Machine-learning estimates, not calculations

formula  space group  case  method  remark  E_C − ε(+2/+1) [eV]
monoclinic HfO2  P21/c  Nb in place of one Hf atom paired with interstitial Na  ML-predicted HSE06  shallow levels aren't counted  2.2